orthorhombic Ag$_2$SO$_4$ (001)/tetragonal SnO$_2$ (100) interface | ML-r2SCAN+rVV10 with HSE06 band edges | valence offset (film less substrate) 1.26 eV
GaAs$_{0.375}$P$_{0.625}$–In$_{0.375}$Ga$_{0.625}$P heterointerface, (001) orientation, at the in-plane lattice constant of GaAs | ML-HSE06 + spin-orbit coupling (remark: this method failed a lab check) | hole barrier from the first layer into the second 0.26 eV
cubic CdTe (110)/cubic ZrO$_2$ (111) interface | ML-r2SCAN+rVV10 with HSE06 band edges | valence offset (film less substrate) 2.62 eV
PdTe$_2$/1L ZrNCl junction | ML-r2SCAN+rVV10 | unrelaxed work of separation 0.20 J/m²
hexagonal BaCu$_2$ (P6$_3$/mmc, no. 194) | ML-r2SCAN | phonon-limited resistivity at 300 K 33.4 μΩ cm
monoclinic CaBa$_2$Li$_4$Si$_2$N$_6$ (C2/m, no. 12) | ML-r2SCAN | shear modulus 53 GPa
Pmn21 Cu2HgSiS4(110) on I41md NbP(101) | ML-r2SCAN+rVV10 (remark: this method failed a lab check) | work of separation 1.39 J/m²
monoclinic Ta$_2$O$_5$ (C2/c, no. 15) | ML-r2SCAN | predicted band gap 3.71 eV
CsK2At3 (Cc) | ML-r2SCAN | static permittivity 5.88
In2SnSe3 (P3m1), (10-13) surface | ML-r2SCAN | surface energy 0.26 J/m2
Sc2ZnO4 (P4/ncc), O migration by the vacancy mechanism, charge: -2, path: the easiest | ML-r2SCAN on a learned potential's paths | migration barrier 0.90 eV
monoclinic Ta$_2$O$_6$S (P2$_1$, no. 4) | ML-r2SCAN+rVV10 | energy of formation -2.54 eV/atom
orthorhombic CoLa$_3$O$_3$N$_2$ (Pnma, no. 62), evaluated at temperature T = 300 K | ML-r2SCAN | isotopically pure lattice thermal conductivity 3.9 W/(m K)
Ca2InN (Cmcm), (101) surface | ML-r2SCAN | work function 3.05 eV
orthorhombic ZrInCuSe$_3$ (Cmcm, no. 63), point defect Ge$_{\mathrm{Cu}}$ | ML-HSE06 (remark: further charges may be stable) | transition level above valence band (+1/0) 0.78 eV
tetragonal HgNaAsS$_4$ (I-4, no. 82), evaluated at temperature T = 300 K | ML-r2SCAN | isotopically pure lattice thermal conductivity 0.48 W/(m K)